Crystal	Symmetry	Theory	Δn
Ge4FeMoO8	C2/m	ML-r2SCAN+U and HSE06	0.23